CaTmO2(O2) in Cm | ML-r2SCAN meta-GGA | rigidity modulus: 39.6 GPa
tetragonal Sr₃Al₁₀Si₂ in I4/mmm, #139 | ML-r2SCAN meta-GGA | ωp: 4.39 eV
orthorhombic TlEr₂Cu₃S₅ in Cmcm, #63 | ML-HSE06 hybrid DFT | optical permittivity ε_opt: 7.16
tetragonal TbLa₂O₄Cl in P4/mmm, #123, T/K = 300 | ML-r2SCAN meta-GGA | isotope-pure lattice thermal conductivity (LTC): 5.4 W/(m·K)